Task: estimate the ML-r2SCAN+rVV10 result for Bi2SnSe5 (I4/mcm).
Answer: stiffness coefficient c44 15 GPa

Q: What does ML-r2SCAN+rVV10 give for Sr5Ga5Ge5Pd2Pt3 (Cm, No. 8)?
A: The stiffness coefficient c44 is 41 GPa.